Calculated results with some random noise added

## SiC, Al(i), q = +3, 3C
approximate HSE06 results
energy barrier for diffusion (excluding formation) (in all three dimensions): 2.95 eV